Estimates, from a fitted model

For each compound: ML-estimated Debye θ [kelvins]; ML-estimated formation enthalpy [eV/atom]; ML-estimated melting point [kelvin]; ML-estimated volume per atom [Å³]
In3Ti5, 294 -0.25 1608 19.05
Zr2Rh0.72Fe0.28, 204 -0.50 1443 19.40
tetragonal KFeAs (P4/nmm), 243 -0.40 1182 23.4
BaZn6Fe4S2O9, 373 -1.68 1681 13.80
Na3DyAg3Cl9, 181 -1.65 679 24.1
Fe4Si12Se, 637 -0.28 1452 13.51
Ce2Re3Ga5, 237 -0.43 1656 18.25
Ba2V2Mg(OF)2, 342 -2.64 1641 15.73